Estimates, from a fitted model

The ML-estimated linear thermal expansion coefficient of In6As [R-3m], for what it's worth, is 3.5 ppm/°C.
-- ML-estimated coefficient of thermal expansion of Li2.1Al0.9 is 26.2 ×10⁻⁶ K⁻¹